ML estimates for known or invented materials

Calculations on Y on diamond(001) with ML-r2SCAN yield an interface energy of 2.0 J/m². Calculations on the Gd3Si5–GaAs(100) interface with ML-r2SCAN yield an interface energy of -0.2 J/m². With ML-r2SCAN, we obtain for the ZrPt3–GaN(10-10) interface an interface energy of 1.4 J/m². Calculations on the GdSi–AlN(000-1) interface with ML-r2SCAN yield an interface energy of 1.8 J/m². With ML-r2SCAN, we obtain for the V3Si–Ga2AsSb(001) interface an interface energy of 1.0 J/m². Calculations on the ZrPt3–InAlAs2(001) interface with ML-r2SCAN yield an interface energy of 0.9 J/m². With ML-r2SCAN, we obtain for the Re3B–SiGe(100) interface an interface energy of 1.5 J/m². With ML-r2SCAN, we obtain for YB12 on GaSb(110) an interface energy of 1.5 J/m². With ML-r2SCAN, we obtain for the Lu3Si5–CdZnTe2(001) interface an interface energy of 0.1 J/m². With ML-r2SCAN, we obtain for the TaPd2–ZnS(001) interface an interface energy of 1.0 J/m². With ML-r2SCAN, we obtain for the NiSi–F-terminated diamond(110) interface an interface energy of -3.0 J/m². With ML-r2SCAN, we obtain for TiNi on In2AsP(001) an interface energy of -0.2 J/m². With ML-r2SCAN, we obtain for Zr2Pd on O-terminated diamond(110) an interface energy of -4.3 J/m². With ML-r2SCAN, we obtain for the MoP–GaN(10-10) interface an interface energy of 1.9 J/m². Calculations on the BeCu–Cd2SeTe(001) interface with ML-r2SCAN yield an interface energy of 1.1 J/m². Calculations on the Zr5Ge3–diamond(110) interface with ML-r2SCAN yield an interface energy of 3.7 J/m². Calculations on Ti3SiC2 on AlAs(001) with ML-r2SCAN yield an interface energy of -0.4 J/m². With ML-r2SCAN, we obtain for Pd5In3 on β-Ga2O3(-201) an interface energy of 1.4 J/m². Calculations on ScAl3 on 6H-SiC(000-1) with ML-r2SCAN yield an interface energy of 1.6 J/m². With ML-r2SCAN, we obtain for the Eu–H-terminated diamond(100) interface an interface energy of 0.6 J/m². With ML-r2SCAN, we obtain for the Mg2La–BeTe(001) interface an interface energy of -1.0 J/m². Calculations on the YPt2–BAs(001) interface with ML-r2SCAN yield an interface energy of 0.5 J/m². Calculations on GdSi on AlP(110) with ML-r2SCAN yield an interface energy of 0.0 J/m². Calculations on the Lu–Si(100) interface with ML-r2SCAN yield an interface energy of -1.8 J/m². Calculations on the La2Sn5–AlGaN2(000-1) interface with ML-r2SCAN yield an interface energy of 1.2 J/m². Calculations on the YPt2–GaN(000-1) interface with ML-r2SCAN yield an interface energy of 1.0 J/m². Calculations on the TiB–O-terminated diamond(100) interface with ML-r2SCAN yield an interface energy of -5.0 J/m². Calculations on HfN on BAs(110) with ML-r2SCAN yield an interface energy of 1.4 J/m². With ML-r2SCAN, we obtain for HfOs on Ge(110) an interface energy of 1.0 J/m². With ML-r2SCAN, we obtain for the LaB6–Si(110) interface, with As segregation an interface energy of 1.3 J/m². Calculations on the Mo3Si–BeTe(110) interface with ML-r2SCAN yield an interface energy of 1.8 J/m². Calculations on CoSi on In2AsP(110) with ML-r2SCAN yield an interface energy of 1.7 J/m².